Surrogate-model predictions

ML-predicted r²SCAN+rVV10 predicts that P6/mmm ThIr5(10-10) on Cmcm NiB(010) has a work of separation of 3.37 J/m². ML-predicted r²SCAN+rVV10 gives Rb2Se3(010) with a BaSrTi2O6(110) [perovskite (100)] overlayer a work of separation of 0.75 J/m². ML-predicted r²SCAN+rVV10 gives F-43m BP(110) on I-43d Th3Sb4(110) a work of separation of 1.5 J/m². ML-predicted r²SCAN+rVV10 gives Au(100) with a LaRh2(111) overlayer a work of separation of 2.89 J/m². ML-predicted r²SCAN+rVV10 gives Ag2ZnSnS4(103) with a Mg(0001) overlayer (remark: this method failed a lab check: work of separation) a work of separation of 1.37 J/m². ML-predicted r²SCAN+rVV10 gives KrF2(112) with a cubic ZrO2(110) overlayer a work of separation of 0.84 J/m². ML-predicted r²SCAN+rVV10 predicts that LiO(10-10) with a CuAl2(101) overlayer (remark: this method failed a lab check: work of separation) has a work of separation of 4.56 J/m². ML-predicted r²SCAN+rVV10 gives Nb3S4(10-10) with a PrH2(110) overlayer a work of separation of 1.6 J/m². ML-predicted r²SCAN+rVV10 predicts that Zr2InN(0001) with a Pt(111) overlayer has a work of separation of 5.97 J/m². ML-predicted r²SCAN+rVV10 predicts that Cu3Sn(001) with a FePd(101) overlayer has a work of separation of 2.53 J/m². ML-predicted r²SCAN+rVV10 predicts that Pm-3m MgAu(111) on P-6m2 TaN(11-20) has a work of separation of 2.7 J/m². ML-predicted r²SCAN+rVV10 predicts that Cu3Al(001) with a Mo2GaC(0001) overlayer has a work of separation of 4.36 J/m². ML-predicted r²SCAN+rVV10 gives Fm-3m Pt(110) on R-3m RbNdS2(10-11) (remark: this method failed a lab check: work of separation) a work of separation of 1.38 J/m². ML-predicted r²SCAN+rVV10 gives P-31m Ta2N(10-10) on Fm-3m NaF(100) (remark: this method failed a lab check: work of separation) a work of separation of 0.67 J/m². ML-predicted r²SCAN+rVV10 predicts that BaCu2O2(001) with a BaNbO3(100) overlayer (remark: this method failed a lab check: work of separation) has a work of separation of 2.53 J/m². ML-predicted r²SCAN+rVV10 predicts that ZrGe(110) with a Cr5B3(101) overlayer has a work of separation of 3.74 J/m². ML-predicted r²SCAN+rVV10 gives RbI(100) with an Ag(100) overlayer (remark: this method failed a lab check: work of separation) a work of separation of 0.4 J/m². ML-predicted r²SCAN+rVV10 predicts that Er(0001) with a PdHg(101) overlayer has a work of separation of 3.04 J/m². ML-predicted r²SCAN+rVV10 gives Fm-3m MgO(100) on P-4m2 InGaP2(100) [zincblende (110)] a work of separation of 0.39 J/m². ML-predicted r²SCAN+rVV10 gives Sc(0001) deposited on TaB(111) (remark: this method has passed no lab check, and failed one on pairs that react) a work of separation of 4.12 J/m². ML-predicted r²SCAN+rVV10 gives RbLaO2(10-14) with a ScPdSb(110) overlayer a work of separation of 0.9 J/m². ML-predicted r²SCAN+rVV10 predicts that Ni3Si(100) with a Mo5Ge3(100) overlayer has a work of separation of 3.8 J/m². ML-predicted r²SCAN+rVV10 gives Pnnm CuSe2(101) on F-43m CdSe(110) (remark: this method failed a lab check: work of separation) a work of separation of 0.37 J/m². ML-predicted r²SCAN+rVV10 predicts that YScO3(100) with a Rh(100) overlayer (remark: this method failed a lab check: work of separation) has a work of separation of 1.93 J/m².